ML-r²SCAN+rVV10 with HSE06 band edges gives the InSe(0001) (R3m)/ZrO2(110) (P21/c) heterojunction a valence-band offset (InSe minus ZrO2) of 1.0 eV.
ML-r²SCAN+rVV10 with HSE06 band edges gives the AlInN2(010) (Pmc21) [wurtzite (10-10)]/La2O2S(0001) (P-3m1) heterojunction a valence-band offset (AlInN2 minus La2O2S) of 0.5 eV.
ML-r²SCAN+rVV10 with HSE06 band edges gives the CuAlSe2(101) (I-42d)/CdP2(100) (Pna21) heterojunction a valence-band offset (CuAlSe2 minus CdP2) of -0.2 eV.
ML-r²SCAN+rVV10 with HSE06 band edges gives the Gd2Ti2O7(100) (Fd-3m)/Cu2HgGeS4(001) (I-42m) heterojunction (remark: 4f levels left out) a valence-band offset (Gd2Ti2O7 minus Cu2HgGeS4) of -2.3 eV.
ML-r²SCAN+rVV10 with HSE06 band edges gives the ZnO(11-20) (P63mc)/LaBO3(101) (Pnma) heterojunction a valence-band offset (ZnO minus LaBO3) of 0.9 eV.
ML-r²SCAN+rVV10 with HSE06 band edges gives the TlBr(110) (Pm-3m)/TiNiSn(110) (F-43m) heterojunction a valence-band offset (TlBr minus TiNiSn) of -1.6 eV.
ML-r²SCAN+rVV10 with HSE06 band edges predicts that P-3m1 Nd2O3(01-11) on I4/mmm Ba2ZnN2(001) (remark: 4f levels left out) has a valence-band offset (Nd2O3 minus Ba2ZnN2) of -2.7 eV.
ML-r²SCAN+rVV10 with HSE06 band edges gives the CaCd2As2(0001) (P-3m1)/Ge(111) (Fd-3m) heterojunction a valence-band offset (CaCd2As2 minus Ge) of -0.3 eV.